ML estimates for materials that may not exist

Lu4TiN5 (I4/m, tetragonal)
functional: ML-r2SCAN meta-GGA
C44: 152 GPa

Mg5Cu4Zn (P4/mmm)
functional: ML-r2SCAN meta-GGA
C44: 68 GPa

LaHfTe (P4/nmm, tetragonal)
functional: ML-r2SCAN meta-GGA
C44: 37 GPa

La4Sn2Cl5 (Immm, orthorhombic)
functional: ML-r2SCAN+rVV10
C44: 12 GPa